Output of a DFT surrogate for known or invented materials.

compound, space group, system, theory, remark, result
Bi4O4Se3, Amm2, Ga on Bi's site, "an ML model of the study of a defect (r²SCAN, against HSE06's band edges)", further charges may be stable, defect formation enthalpy at mid-gap EF under the growth conditions most favourable to the defect 1.66 eV
V2In2Mo10P6O43, Pnma, "O vacancy, in the growth that favours it most", ML-r²SCAN with HSE06 band edges, further charges may be stable, E_form (EF at midgap) 1.91 eV
orthorhombic CdH2SeI2, "Cmc2_1, orthorhombic", -, ML-r²SCAN+rVV10, -, predicted electronic band gap 3.00 eV
orthorhombic Zr16BePb15O48, "Imm2, orthorhombic", "substitutional Li on the Be site, in the growth regime where the defect forms most readily", ML-r²SCAN with HSE06 band edges, further charges may be stable, E_form (EF at midgap) -0.37 eV